Output of a DFT surrogate for real and hypothetical materials:

With an ML model of a dielectric-dependent hybrid + SOC, we obtain for PbTiO3/Sr0.5Pb0.5Zr0.25Ti0.75O3 on KTaO3(001) (remark: this method failed a lab check) a conduction band offset of the second layer with respect to the first layer of 0.11 eV. Calculations on the BiLuO3/Pb0.5Ba0.5SnO3 interface on PbHf0.75Ti0.25O3(001) with an ML model of a dielectric-dependent hybrid + SOC (remark: this method failed a lab check) yield a conduction band offset of the second layer with respect to the first layer of -1.63 eV. Calculations on the KSb0.5Ta0.5O3/KNbO3 interface on YScO3(001) with an ML model of a dielectric-dependent hybrid + SOC (remark: this method failed a lab check) yield a conduction band offset of the second layer with respect to the first layer of -1.70 eV. With an ML model of a dielectric-dependent hybrid + SOC, we obtain for LaInO3/Sr0.5Pb0.5TiO3 on Ba0.5Pb0.5SnO3(001) (remark: this method failed a lab check) a conduction band offset of the second layer with respect to the first layer of -1.48 eV. Calculations on the PbGe0.75Ti0.25O3/BiGaO3 interface on YAl0.5Sc0.5O3(001) with an ML model of a dielectric-dependent hybrid + SOC (remark: this method failed a lab check) yield a conduction band offset of the second layer with respect to the first layer of 0.68 eV. Calculations on the LaSc0.75Al0.25O3/CaHfO3 interface on Ca0.5Pb0.5Zr0.5Hf0.5O3(001) with an ML model of a dielectric-dependent hybrid + SOC (remark: this method failed a lab check) yield a conduction band offset of the second layer with respect to the first layer of -0.12 eV. With an ML model of a dielectric-dependent hybrid + SOC, we obtain for the BiScO3/Y0.5La0.5LuO3 interface on LSAT(001) (remark: this method failed a lab check) a conduction band offset of the second layer with respect to the first layer of 2.61 eV. Calculations on the YInO3/BaSn0.75Hf0.25O3 interface on K0.5Na0.5Ta0.75Nb0.25O3(001) with an ML model of a dielectric-dependent hybrid + SOC (remark: this method failed a lab check) yield a conduction band offset of the second layer with respect to the first layer of -0.60 eV.